Estimates, from a fitted model

Each compound, then its ML-estimated Debye temperature [kelvin]
Zr3Ag5: 276
Ba3Sb4F26: 250
tetragonal SrAl4Si2Ir (P4/mmm): 412
SiTaNi: 412
NbSiMo2: 519
YSi3: 468
CuBr0.98P0.02: 164
Fe3W3Ir: 377
Ce2Re3Ge5: 268
ZrRuBi0.99In0.01: 235
CaCu3Pt4S12: 280
Nb3CuPt: 310
Co0.45Fe1.55CrGa: 407
Zr21AlAs15: 342
ZrN0.9O0.1: 530
AuSmSn: 252